crystal; space group; functional; remark; top optical phonon [cm-1]
Ba2CaF6; I4/mmm; ML-r2SCAN meta-GGA; without LO-TO splitting; 385
orthorhombic TlFeO(CO₃); Pbcm; ML-r2SCANh; without LO-TO splitting; 1547